Estimated by a model fitted to DFT

The complex formed by a barium substitutional on zinc and a copper substitutional on zinc (Ba_Zn–Cu_Zn) in wurtzite OZn was studied in surrogate hybrid DFT (HSE06) (remark: shallow levels aren't counted), where its transition level above valence band (+1/0) equals 0.27 eV.
Within ML-estimated hybrid DFT (HSE06), the complex formed by an iron interstitial and a sodium interstitial (Fe_i–Na_i) in alpha-Al2O3 (remark: shallow levels aren't counted) is found to have a transition level above valence band (+1/-1) of 7.41 eV.